Na12AsC16SeO3 (space group P1) was studied in ML-r2SCAN+rVV10 shifted to the HSE06 gap, where its Abbe number V_d equals 9.

Within ML-r2SCAN+rVV10, ScK2SbSe4 (space group #166) is found to have a ΔE to next CB of 0.3 eV.

Y5Mg5Te8Se2 (space group R-3m) was studied in ML-r2SCAN meta-GGA, where its magnetic moment equals 0.00 Bohr magnetons per atom.

Within ML-r2SCAN meta-GGA, Ga4Ag3Ta (space group #215) is found to have an Im ε_inter at ħω = 0.5 eV of 50.

Within ML-r2SCAN+rVV10, LaNaSi4Se3 (space group #5) is found to have a vib. free energy (200 K) of 15 meV/atom.

Zn2Ni6Ge (space group #26) was studied in ML-r2SCAN meta-GGA, where its optical absorption per unit volume of a small spherical particle in water between 700 and 1350 nm equals 4.2 μm²/μm³.

Within ML-r2SCAN meta-GGA, La2Co2SeIr2B4 (space group Fmmm) is found to have an energy of cohesion of 6.1 eV atom⁻¹.

AuAgSc6Ca2 (space group #65) was studied in ML-r2SCAN meta-GGA, where its reflectivity at 633 nm equals 56 %.

Within ML-DFT (PBEsol), La2NiGeN (space group P21/m) is found to have a magnetic moment of 0.00 Bohr magnetons per atom.

the AgMg (110)/Ta-ended 211 MAX-type Ta2AlC (0001) interface was studied in ML-r2SCAN+rVV10 (remark: this method failed a lab check), where its interfacial work of adhesion (bounded above by 2γ of the metal) equals 2.2 J/m2.

non-crystalline S-Ge-Te (37 at.% Ge and 11 at.% Te, balance S) was studied in ML-r2SCAN+rVV10 (remark: a learned potential made the glass), where its avg. bond length equals 2.32 Å.

Within ML-r2SCAN+U, the (111) surface of BaCaMnWO6 (space group F-43m) (from the bulk band edges) is found to have an E_vac − E_CBM of 1.4 eV.

Within ML-r2SCAN+rVV10, Pb4Cd4SCl12O (space group #4) (calculated at 300 K) is found to have a lattice contribution to the thermal diffusivity of 0.30 mm²/s.

Within ML-r2SCAN+rVV10, Ta5Ge3 (101) grown on SrCaSi (001) is found to have a smallest cross-interface atomic separation of 2.5 Å.

SrBaSb2O8 (space group #70) was studied in ML-HSE06 hybrid DFT, where its R (below E_g) equals 0.07.

Within ML-r2SCAN+U and HSE06, CrBa2O4 (space group #14) is found to have a R (below E_g) of 0.10.

Zn2Au4Ba3 (space group #12) was studied in ML-r2SCAN meta-GGA, where its Im ε_inter at ħω = 2 eV equals 11.

Within ML-r2SCAN shifted to the HSE06 gap, UK4O5 (space group #79) is found to have a long-wavelength index of refraction of 1.7.

A platinum-for-copper substitution in emplectite (CuBiS2) (defect formation energy minimized over growth conditions) was studied in ML-r2SCAN+rVV10 with HSE06 band edges (remark: further charges may be stable), where its formation energy (charge 0, Fermi level at VBM) equals 1.7 eV.

Within ML-r2SCAN meta-GGA, TiHgCu2Se4 (space group #121) is found to have a vib. free energy (1000 K) of -464 meV/atom.

Th2AlGaPt2Au2 (space group P-43m) was studied in ML-r2SCAN meta-GGA, where its Im ε_inter at ħω = 0.75 eV equals 46.

Within ML-r2SCAN+U+rVV10, CuMg2O2Cl2 (space group #124) is found to have an E(lowest non-FM order) − E(FM) of -56 meV per magnetic atom.

Within ML-r2SCAN and r2SCAN+rVV10, ThCd2Tl2Se5 (space group #12) is found to have a birefringence magnitude of 0.14.

NpH3CSiO5 (space group #2) was studied in ML-r2SCAN+rVV10, where its energy offset ΔE to the next same-spin valence band equals 0.01 eV.